Compound; Symmetry; Functional; Predicted bandgap energy [eV]
monoclinic Y2GdN3; C2/m, monoclinic; ML-HSE06; 0.97
cubic strontium hexafluorozirconate (SrZrF6); Fm-3m, cubic; ML-HSE06; 9.27
triclinic BaSi4Te2Pb4S15; P-1, triclinic; ML-HSE06; 2.40
orthorhombic Li2SnS3; Imm2, orthorhombic; ML-HSE06; 2.26
orthorhombic RbNbB2O6; Pmn21, orthorhombic; ML-HSE06+D3; 4.99
tetragonal Ti5MoPt2; I4/mmm, tetragonal; ML-HSE06; 0.00
triclinic C16H15Cl2NO2S; P-1, triclinic; ML-HSE06; 4.17
triclinic Y2Te5O13; P-1, triclinic; ML-HSE06; 4.19
orthorhombic Rb3SbO4; Pnma, orthorhombic; ML-HSE06; 4.32
monoclinic Ag8Zn16B8O31Se; Cm, monoclinic; ML-HSE06; 2.11
Ca5Ti3Pt2Se15; P31m; ML-HSE06; 0.86
rhombohedral LaGe2N3F2; R32, rhombohedral; ML-DD-RSH-CAM with spin-orbit coupling; 4.87
monoclinic CsCu3TiSe4; P2, monoclinic; ML-HSE06; 2.29
rhombohedral SrCa3O4; R-3c, rhombohedral; ML-PBE0; 5.88
triclinic P17H15N2O2; P-1, triclinic; ML-HSE06; 3.21
tetragonal Ba2Y2BeTe3S3; P4/mmm, tetragonal; ML-HSE06+D3; 1.14
triclinic Ba2Zn2Bi2Te; P1, triclinic; ML-evGW0; 0.66
rhombohedral Cs3(CO3)F; R-3c, rhombohedral; ML-GW (G₀W₀@r2SCAN); 6.86
TaVO5; Cc; ML-HSE06; 3.67
monoclinic Li(H2Se)(SeH); C2/m, monoclinic; ML-HSE06; 4.19
cubic K2HfWO6; Fm-3m, cubic; ML-HSE06; 3.38
tetragonal MgGa2Te4; I-42m, tetragonal; ML-HSE06; 1.29
trigonal Y2Se2S; P-3m1, trigonal; ML-HSE06 with spin-orbit coupling; 2.08
triclinic Pb4CaIr3O12; P1, triclinic; ML-HSE06; 0.06